crystal, space group, system, functional, remark, result
Ba₂Se₅Zn₃, "I-4m2, No. 119", "neutral vacant Ba site, under barium-rich conditions", ML-r²SCAN, -, formation energy 6.32 eV
La₀.₅Bi₀.₅Ga₀.₂₅Sc₀.₇₅O₃/Ba₀.₅Pb₀.₅HfO₃ interface on Ba₀.₅Pb₀.₅TiO₃(001), -, -, an ML model of a dielectric-dependent hybrid with spin–orbit coupling, this method failed a lab check, electron barrier from the first layer into the second -0.22 eV
MoTa2CN2, P63/mmc, -, ML-GGA-PBEsol, -, formation energy -0.90 eV/atom
MnP-structured nickel germanide (210)/molybdenum (110) interface, -, -, ML-r²SCAN+rVV10, this method failed a lab check, work of separation 3.52 J/m²
MnSi on β-Ga2O3(100), -, -, ML-r²SCAN, -, interface energy 2.04 J/m²
AgAsS₃Zn, "Cc, No. 9", -, ML-r²SCAN, -, electronic permittivity 7.25
amorphous Ge17Sb25Se38Te20, -, -, ML-r²SCAN+rVV10, a learned potential made the glass, density 5.18 g/cm³
LiLuO₂, "R-3m, No. 166", -, ML-r²SCAN, -, static dielectric constant 25.5
Br₈Co₂LiRb₃, "P-3m1, No. 164", -, ML-r²SCAN+U+rVV10, -, predicted band gap 3.15 eV
amorphous silicon-tellurium (29 at.% Si and 71 at.% Te), -, -, ML-r²SCAN+rVV10, a learned potential made the glass, density 4.51 g/cm³
a-Hf₂₂.₅Ba₇.₁Zr₄.₉Si₃O₅₁.₉N₁₀.₆, -, -, ML-r²SCAN with HSE06's shift, a learned potential made the glass; this method failed a lab check, predicted Tauc gap 4.06 eV
Cc copper germanium selenide (010)/Fd-3m silicon (100), -, -, ML-r²SCAN+rVV10 with HSE06 band edges, -, valence offset (film less substrate) 0.16 eV
"amorphous niobium-tellurium-selenium (38 at.% Nb, 40 at.% Te and 22 at.% Se)", -, -, ML-r²SCAN+rVV10, a learned potential made the glass, formation energy -0.43 eV/atom
InGaN (In fraction 0.25)/In₀.₃₁₂₅Al₀.₅Ga₀.₁₈₇₅N interface on GaN(0001), -, -, ML-HSE06 with spin–orbit coupling, this method failed a lab check, hole barrier from the first layer into the second 0.20 eV
P-3m1 Co₂AlSi₂ (0001) on an I-42d silica (110) substrate, -, -, ML-r²SCAN+rVV10 with HSE06 band edges, this method failed a lab check, electron barrier 3.25 eV
BrGaHg₂Se₃, "Cm, No. 8", -, ML-r²SCAN, -, electronic permittivity by r2SCAN 6.75
KC₆O₃NH₂Cl₂, "P-1, No. 2", -, ML-HSE, -, electronic permittivity 3.01
Mn₃O₂₄P₆Si, "R3, No. 146", -, ML-r²SCAN+U, -, bulk modulus 72 GPa
(01-15)-oriented delafossite CuO₂Pr surface, -, from the bulk band edges, ML-HSE, 4f levels left out, ionization energy 5.24 eV
"Fd-3m bismuth iridate (100)/P-6m2 tungsten carbide (11-20) stack, lattice match 4", -, -, ML-r²SCAN+rVV10, this method failed a lab check, work of separation 3.47 J/m²
Ba11Ca3Ga12S2O30, P3121, -, ML-r²SCAN0, -, formation energy -2.64 eV/atom
PbTiO3/PbHfO3 on Sr0.5Pb0.5Hf0.5Sn0.5O3(001), -, -, an ML model of a dielectric-dependent hybrid with spin–orbit coupling, this method failed a lab check, hole barrier from the first layer into the second 0.20 eV
"amorphous germanium-silicon-selenium (31 at.% Ge, 39 at.% Si and 30 at.% Se)", -, -, ML-r²SCAN+rVV10, a learned potential made the glass, Young's modulus 61 GPa
Si₀.₈Nd₀.₂O₁.₉ on Ga₂AsP, -, -, ML-r²SCAN with hybrid band edges, a learned potential made the glass; this method failed a lab check; 4f levels left out, electron barrier 2.92 eV